At the ML-r2SCAN+rVV10 with HSE06 band edges level, CaF2(111) on a HfGeO4(112) substrate shows a valence offset (film less substrate) of -2.11 eV.
At the ML-r2SCAN+rVV10 with HSE06 band edges level, SnO2(101) on a Ca3SiO(100) substrate shows a valence offset (film less substrate) of -3.40 eV.